# Estimates from a network trained on simulations

* ZnTiTeO₆ [P3̄1c], Li interstitial: an ML model of the study of a defect (r²SCAN, against HSE06's band edges) (remark: further charges may be stable) defect's formation energy in mid-gap, under the growth that favours it 0.12 eV
* InSb [F4̄3m], H interstitial: an ML model of the study of a defect (r²SCAN, against HSE06's band edges) (remark: further charges may be stable) defect's formation energy in mid-gap, under the growth that favours it 1.61 eV
* Y₂W₃O₁₂ [P2₁/c], Y self-interstitial, under the most favorable growth conditions for the defect: ML-r²SCAN with HSE06 band edges (remark: further charges may be stable) formation energy with Fermi level in mid gap 1.70 eV
* Ca3PbSe4 [I-43m], P on Se's site: an ML model of the study of a defect (r²SCAN, against HSE06's band edges, with one trapped carrier's self-interaction removed) (remark: further charges may be stable) defect's formation energy in mid-gap, under the growth that favours it 0.47 eV